ML-r2SCAN+rVV10 predicts that a-Al₀.₄₄Sn₀.₂₁Ga₀.₁₈In₀.₁₇O₁.₆ (remark: a learned potential made the glass) has a modulus of elasticity in tension of 135 GPa.